Machine-learning estimates for materials that may not exist:

ML-r²SCAN predicts that RuAuZn$_2$ in #123 has a G of 67 GPa.
ML-r²SCAN+rVV10 with HSE06 band edges gives Ba$_3$V$_2$O$_8$(01$\bar{1}$2)/hexagonal BN(0001) a barrier height for holes going from the film to the substrate of -0.74 eV.
ML-r²SCAN+rVV10 with HSE06 band edges predicts that thortveitite-structured Y$_2$Si$_2$O$_7$(111) with an Au(001) overlayer has an electron barrier height of 3.23 eV.
ML-r²SCAN on a learned potential's paths gives Lu vacancy hopping in cubic Lu$_2$O$_3$ (ion charge: 3, path: the easiest) a migration energy of 2.50 eV.